AlAs0.9375Sb0.0625/Cd0.4375Mg0.5625S0.4375Se0.5625 on GaP0.875Sb0.125(110) by ML-HSE06 + SOC (remark: this method failed a lab check) => hole barrier from the first layer into the second 1.31 eV
In0.1875Al0.5Ga0.3125P–SiGe (Ge fraction 0.71875) heterointerface (substrate: Ge0.875Sn0.125(001)) by ML-HSE06 + SOC (remark: this method failed a lab check) => hole barrier from the first layer into the second -0.92 eV
Si0.1875Ge0.8125/Si0.125Ge0.875 on Si0.25Ge0.75(001) by ML-HSE06 + SOC (remark: this method failed a lab check) => hole barrier from the first layer into the second -0.07 eV
In0.625Ga0.375As0.9375P0.0625–Al0.0625Ga0.9375As0.875Sb0.125 heterointerface (substrate: InP(001)) by ML-HSE06 + SOC (remark: this method failed a lab check) => hole barrier from the first layer into the second -0.22 eV